Machine-learning estimates, not calculations

With ML-estimated r2SCAN+rVV10, we obtain for rhombohedral Ni₃C(011̄2) with a hexagonal Mg(0001) overlayer a work of separation of 2.89 J/m². Calculations on cubic ZrO₂(110) with a tetragonal Mo₃B₂(201) overlayer with ML-estimated r2SCAN+rVV10 (remark: this method failed a lab check: work of separation) yield a work of separation of 2.1 J/m². With ML-estimated r2SCAN+rVV10, we obtain for cubic ScAl₃(111) with a rhombohedral Sb(0001) overlayer a work of separation of 0.92 J/m². With ML-estimated r2SCAN+rVV10, we obtain for I4/mcm Ir3Si(001) on I4/mmm Gd2BiO2(101) a work of separation of 2.44 J/m². With ML-estimated r2SCAN+rVV10, we obtain for cubic TiIr₃(100) with a cubic Ba₃SnO(100) overlayer a work of separation of 2.73 J/m². With ML-estimated r2SCAN+rVV10, we obtain for perovskite YScO₃(100) with a L12 CuAu₃(110) overlayer (remark: this method failed a lab check: work of separation) a work of separation of 1.5 J/m². With ML-estimated r2SCAN+rVV10, we obtain for orthorhombic InS(010) with a marcasite-type CuSe₂(001) overlayer (remark: this method failed a lab check: work of separation) a work of separation of 0.61 J/m². With ML-estimated r2SCAN+rVV10, we obtain for orthorhombic Sr₂SnS₄(100) with a cubic LaRh₂(110) overlayer (remark: this method failed a lab check: work of separation) a work of separation of 1.45 J/m². With ML-estimated r2SCAN+rVV10, we obtain for TiAl(101) on CoSi2(110) (fluorite structure) (remark: this method has passed no lab check, and failed one on pairs that react) a work of separation of 3.57 J/m². Calculations on cubic TlBr(110) with a cubic Ir(100) overlayer with ML-estimated r2SCAN+rVV10 (remark: this method failed a lab check: work of separation) yield a work of separation of 1.31 J/m². Calculations on hexagonal Cr₂AlC(0001) with a hexagonal NbSi₂(0001) overlayer with ML-estimated r2SCAN+rVV10 yield a work of separation of 5.47 J/m². With ML-estimated r2SCAN+rVV10, we obtain for C15 YRh₂(110) with a hexagonal AuSn(0001) overlayer a work of separation of 3.17 J/m². With ML-estimated r2SCAN+rVV10, we obtain for hexagonal Ru(0001) with a cubic Ni₃Ge(100) overlayer a work of separation of 5.05 J/m². Calculations on Fm-3m GeTe(100) on Pnma LaYO3(100) with ML-estimated r2SCAN+rVV10 yield a work of separation of 0.81 J/m². With ML-estimated r2SCAN+rVV10, we obtain for hexagonal Ti(101̄1) with a cubic RuAl(110) overlayer a work of separation of 4.97 J/m². With ML-estimated r2SCAN+rVV10, we obtain for orthorhombic NaAlF₄(010) with a tetragonal Pd₄S(100) overlayer (remark: this method failed a lab check: work of separation) a work of separation of 0.52 J/m². With ML-estimated r2SCAN+rVV10, we obtain for hexagonal Ru(0001) with a hexagonal NbB₂(101̄1) overlayer a work of separation of 4.22 J/m². Calculations on hexagonal LiPd(101̄0) with a cubic CoSi(100) overlayer with ML-estimated r2SCAN+rVV10 yield a work of separation of 3.09 J/m². With ML-estimated r2SCAN+rVV10, we obtain for cubic LaSn₃(111) with a bcc Ta(110) overlayer a work of separation of 2.81 J/m². With ML-estimated r2SCAN+rVV10, we obtain for P63/mcm Hf5Ge3(10-10) on P4/mmm NbIr(100) a work of separation of 5.21 J/m². Calculations on trigonal SrMg₂Bi₂(0001) with a rhombohedral InSe(0001) overlayer with ML-estimated r2SCAN+rVV10 yield a work of separation of 0.3 J/m². With ML-estimated r2SCAN+rVV10, we obtain for Pm-3n Nb3Pt(111) on Fm-3m Cs2PtCl6(111) (remark: this method failed a lab check: work of separation) a work of separation of 1.69 J/m². Calculations on hexagonal ZrNi₃(101̄0) with a L12 VRh₃(100) overlayer with ML-estimated r2SCAN+rVV10 yield a work of separation of 5.14 J/m². Calculations on P63/mmc NiAs(10-11) on R3m InSe(0001) with ML-estimated r2SCAN+rVV10 (remark: this method failed a lab check: work of separation) yield a work of separation of 0.66 J/m².